ML estimates for materials that may not exist.

With ML-r2SCAN, against HSE06's band edges, we obtain for Ra on the Sr site (RaSr) in tetragonal Sr$_2$HfO$_4$ [P4$_2$/ncm, No. 138] a min(E$_T$ − E$_V$, E$_C$ − E$_T$) for the deepest defect level of 0.8 eV.